Surrogate-model predictions

Im-3m Na(110) on R-3m RbSmSe2(10-14); ML-predicted r²SCAN+rVV10 (remark: this method failed a lab check: work of separation); separation work: 0.47 J/m²
monoclinic Pt6Si5(001)/hexagonal NbSe2(0001); ML-predicted r²SCAN+rVV10; separation work: 1.67 J/m²
CaF2-type NiSi2(110)/orthorhombic YGe(010); ML-predicted r²SCAN+rVV10; separation work: 2.14 J/m²
α-Co2Si(100)/cubic LuMg(110); ML-predicted r²SCAN+rVV10; separation work: 4.4 J/m²
orthorhombic HfSi(210)/cubic BaSe(100); ML-predicted r²SCAN+rVV10 (remark: this method failed a lab check: work of separation); separation work: 0.74 J/m²
P42/mnm MoO2(101) on Pm-3m NbRh3(111); ML-predicted r²SCAN+rVV10; separation work: 3.31 J/m²
P63/mmc NiAs(10-10) on I4/mcm Co2B(110); ML-predicted r²SCAN+rVV10; separation work: 3.43 J/m²
face-centered cubic Au(100)/hexagonal AlB2(10-11); ML-predicted r²SCAN+rVV10; separation work: 2.42 J/m²
tetragonal TiH2(112)/hexagonal La10Si8O3(10-10); ML-predicted r²SCAN+rVV10; separation work: 1.96 J/m²
P63/mmc Ti2AlC(0001) on Pm-3m YMg(100); ML-predicted r²SCAN+rVV10; separation work: 2.69 J/m²
Cmcm SrSn(111) on F-43m GaP(110); ML-predicted r²SCAN+rVV10 (remark: this method failed a lab check: work of separation); separation work: 1.08 J/m²
fcc Cu(110)/CuAu-I-type MnPt(001); ML-predicted r²SCAN+rVV10; separation work: 3.38 J/m²
Zr-terminated CaZrO3(010)–Pd(111) interface; ML-predicted r²SCAN+rVV10 (remark: this method failed a lab check: a work of adhesion's change between two substrates); ideal work of separation (W_sep): 1.49 J/m²
rhombohedral Ba3As2O8(01-12)/orthorhombic LaGaO3(001); ML-predicted r²SCAN+rVV10; separation work: 1.1 J/m²
cubic ThN(100)/tetragonal Ca3BN3(110); ML-predicted r²SCAN+rVV10 (remark: this method failed a lab check: work of separation); separation work: 1.56 J/m²
hexagonal Nb4AlC3(0001)/antifluorite Be2C(111); ML-predicted r²SCAN+rVV10 (remark: this method failed a lab check: work of separation); separation work: 4.15 J/m²